Machine-learning estimates, not calculations

Within surrogate DFT-r2SCAN, diffusion of niobium-site magnesium via niobium vacancies in niobium is found to have a migration barrier of 0.92 eV. The B<sub>Si</sub>-Sc<sub>Si</sub> associate in zinc-blende Si<sub>0.5</sub>Ge<sub>0.5</sub> (an ordered alloy) was studied in ML-predicted DFT-HSE06, where its binding energy E<sub>b</sub> ((B<sub>Si</sub>-Sc<sub>Si</sub>)<sup>-2</sup> formed from B<sub>Si</sub><sup>-1</sup> + Sc<sub>Si</sub><sup>-1</sup>, isolated defects minus complex) equals -0.18 eV. The Ba<sub>Ga</sub>-Hf<sub>In</sub> associate in CuAu-I ordered In<sub>0.5</sub>Ga<sub>0.5</sub>As (an ordered alloy) was studied in ML-DFT-HSE06, where its binding energy E<sub>b</sub> (Fermi energy at the conduction band edge, isolated defects minus complex) equals 0.35 eV. The In<sub>Si</sub>-P<sub>Si</sub> associate in β-silicon nitride was studied in ML-predicted DFT-HSE06, where its binding energy E<sub>b</sub> ((In<sub>Si</sub>-P<sub>Si</sub>)<sup>0</sup> formed from In<sub>Si</sub><sup>-1</sup> + P<sub>Si</sub><sup>+1</sup>, isolated defects minus complex) equals 0.8 eV. The F<sub>Ge</sub>-H<sub>Ge</sub> associate in germanium was studied in ML-estimated DFT-HSE06, where its binding energy E<sub>b</sub> ((F<sub>Ge</sub>-H<sub>Ge</sub>)<sup>0</sup> formed from F<sub>Ge</sub><sup>+3</sup> + H<sub>Ge</sub><sup>-3</sup>, isolated defects minus complex) equals 2.63 eV. Within ML-DFT-HSE06, the N<sub>S</sub>-V<sub>S</sub> associate in 2H-molybdenum disulfide (P6<sub>3</sub>/mmc) is found to have a binding energy E<sub>b</sub> ((N<sub>S</sub>-V<sub>S</sub>)<sup>-2</sup> formed from N<sub>S</sub><sup>-1</sup> + V<sub>S</sub><sup>-1</sup>, isolated defects minus complex) of -0.07 eV. Interstitial K next to interstitial O in 4H-SiC (P63mc) was studied in estimated DFT-HSE06, where its binding energy E<sub>b</sub> (Fermi energy at the valence band edge, isolated defects minus complex) equals 0.35 eV. The Be<sub>i</sub>-Fe<sub>i</sub> associate in rhombohedral lanthanum aluminate was studied in estimated DFT-HSE06, where its binding energy E<sub>b</sub> ((Be<sub>i</sub>-Fe<sub>i</sub>)<sup>0</sup> formed from Be<sub>i</sub><sup>0</sup> + Fe<sub>i</sub><sup>0</sup>, isolated defects minus complex) equals 0.57 eV. Within surrogate DFT-HSE06, the In<sub>Al</sub>-Cu<sub>i</sub> associate in alpha-alumina (R-3c) (remark: shallow levels aren't counted) is found to have a (+3/+2) CTL above the VBM of 0.78 eV. The Ag<sub>Mg</sub>-C<sub>O</sub> associate in magnesium oxide was studied in surrogate DFT-HSE06 (remark: shallow levels aren't counted), where its (+1/0) CTL above the VBM equals 2.87 eV. Within estimated DFT-HSE06, the complex formed by zinc substituting for gallium and the vanadium interstitial in gallium nitride (remark: shallow levels aren't counted) is found to have a (+1/0) CTL above the VBM of 2.63 eV. The S<sub>N</sub>-Ni<sub>i</sub> associate in cubic boron nitride (F-43m) was studied in surrogate DFT-HSE06, where its binding energy E<sub>b</sub> ((S<sub>N</sub>-Ni<sub>i</sub>)<sup>+1</sup> formed from S<sub>N</sub><sup>+1</sup> + Ni<sub>i</sub><sup>0</sup>, isolated defects minus complex) equals 0.17 eV.